LuYGaSbO7 [P4122] by ML-DFT-r2SCAN => formation energy -2.79 eV per atom
CsKHfSe3 [C2/c], Se_K + K_Se antisite pair, charge: 0 by ML-r2SCAN+rVV10 => energy to exchange two nearby atoms 2.96 eV
LiZn(111)/MnPd(001) interface by ML-r2SCAN+rVV10 (remark: this method failed a lab check) => work of separation 2.46 J/m²
LiLa2Mg3 [R-3m], (11-23) facet by ML-DFT-r2SCAN => surface energy 0.83 J/m²
WBr2Cl2 [C2/m] by ML-r2SCAN+U+rVV10 => predicted band gap 1.17 eV
SrBi2O4(100) on Ba2OTe(001) by ML-r2SCAN+rVV10 with HSE06 band edges => valence offset (film less substrate) -1.16 eV
GdY3Lu8N12 [Immm], Y migration by the vacancy mechanism, charge: 2, path: the easiest by ML-HSE06 on a learned potential's paths => migration barrier 3.17 eV
Al0.0625Ga0.9375Sb/In0.5Al0.5As0.25P0.75 on InAs(001) by ML-HSE06 + SOC (remark: this method failed a lab check) => hole barrier from the first layer into the second 0.87 eV
Au3In–6H-SiC(000-1) interface by ML-DFT-r2SCAN => interface energy 1.47 J/m²
melt-quenched amorphous Te50Sb21Se15Si14 by ML-r2SCAN+rVV10 (remark: a learned potential made the glass) => formation energy -0.06 eV/atom
CsBa3PbBi [Pmc21] by ML-r2SCAN+rVV10 => hole mass 1.07 m_e
LiAgIrF6 [C2/c] by ML-DFT-r2SCAN => mean electron effective mass 17.0 electron masses
Se in Ru at 650 K by ML-DFT-r2SCAN => free energy of segregation to grain boundaries -1.22 eV
C10H20Cl2CuN4O10 [P-1] by ML-DFT-HSE06 => predicted band gap 3.94 eV
LiCuInGaTe4 [I-4] by ML-r2SCAN+rVV10 => mean electron effective mass 0.226 electron masses
W7Se2N28 [P1] by ML-HSE06+D3 => formation energy 0.11 eV per atom
TaIn2Co12Ir3Rh18 [P2_1] by ML-DFT-r2SCAN => formation energy -0.07 eV per atom
melt-quenched amorphous Y2O3-WO3-La2O3-MgO (23.4 mol% Y2O3, 19.9 mol% MgO and 18.4 mol% La2O3, balance WO3) by ML-DFT-r2SCAN (remark: a learned potential made the glass) => static dielectric constant 18.1
HoScSb [I4/mmm], neutral Ho vacancy, in the holmium-rich limit by ML-r2SCAN+rVV10 => formation energy 1.99 eV
Cr(110) on SiC(10−10) (4H structure) by ML-r2SCAN+rVV10 with HSE06 band edges => electron barrier 1.51 eV
C14H11GdN2O11 [P-1] by ML-DFT-HSE06 => predicted band gap 3.79 eV
AlGa3TeP4S12O3 [Imm2] by ML-DFT-HSE06 => predicted band gap 2.52 eV
ordered RuSe0.5S1.5 [P2_1], Ru-site La by an ML model of the study of a defect (r2SCAN, against HSE06's band edges) (remark: further charges may be stable) => defect's formation energy in mid-gap, under the growth that favours it 3.95 eV
LaPd4P [C2/c] by ML-DFT-r2SCAN => resistivity at 300 K 47 μΩ cm
Th17Sc7Ga14Si2 [P4/mbm], (310) surface by ML-DFT-r2SCAN => work function 3.43 eV
ordered GeTe0.25S0.75 [P-1], Ge-site As, at the chemical potential limit most favorable to the defect by ML-r2SCAN+rVV10 with HSE06 band edges (remark: further charges may be stable) => formation energy with Fermi level in mid gap 1.03 eV
interface between largely disordered Hf3Si and a-ZrO2 by ML-DFT-r2SCAN (remark: a learned potential made the glass; this method failed a lab check) => effective work function 3.65 eV
Pd, dilute limit of Mo doping by ML-DFT-r2SCAN => heat of solution from its element -0.71 eV
melt-quenched amorphous GeO2-ZnO-WO3-Ga2O3 (37.9 mol% ZnO, 16.4 mol% WO3 and 2.6 mol% Ga2O3, balance GeO2) by ML-r2SCAN+rVV10 (remark: a learned potential made the glass) => Young's modulus 63 GPa
P21/m Ta2Se3(10-1) on P21/c Ca3WO6(001) by ML-r2SCAN+rVV10 (remark: this method failed a lab check) => work of separation 0.82 J/m²
MgBeS2 [Pna2_1], antisite S on the Mg sublattice by ML-r2SCAN with HSE06 band edges (remark: further charges may be stable) => transition level above valence band (+1/0) 1.10 eV
amorphous Si80Y20 oxide by ML-DFT-r2SCAN (remark: a learned potential made the glass) => static dielectric constant 6.02